Machine-learning estimates, not calculations

Hf0.5Zr0.5O2 in hafnia's polar orthorhombic form, with Hf and Zr in alternate (001) planes, complex of magnesium at a zirconium site and manganese substituting for hafnium by ML-HSE06 (remark: shallow levels aren't counted) => +2/+1 thermodynamic level below the CBM 5.03 eV